A fitted model's guesses for real and hypothetical materials (not calculations):

| crystal | space group | functional | remark | result |
|---|---|---|---|---|
| junction between Cd0.75Zn0.25Se and Zn0.4375Cd0.125Mg0.4375Se, (001) orientation, at the in-plane lattice constant of In0.875Al0.125P | - | ML-HSE06 + SOC | this method failed a lab check | conduction band discontinuity ΔE_c (positive if higher in the second layer) 0.71 eV |
| Ca3AlAs3 (100) | #62 | ML-RPBE | - | E_ads(O) from RPBE 0.10 eV |